Surrogate-model predictions

| Crystal | Symmetry | Case | Functional | Binding energy (> 0 is attractive) for Ge_Si⁰ + Sn_Hf²⁻ → (Ge_Si-Sn_Hf)²⁻ [eV] |
|---|---|---|---|---|
| HfSiO4 | I41/amd | Ge on Si's site next to Sn on Hf's site | ML-HSE06 | 0.16 |